# Values estimated by a neural network (not simulated directly)

When Te<sub>16</sub>P<sub>2</sub>H<sub>14</sub>O<sub>7</sub> (P4<sub>2</sub>/mmc, tetragonal) is calculated with ML-r2SCAN+rVV10, the hole mass is 0.8 m_e.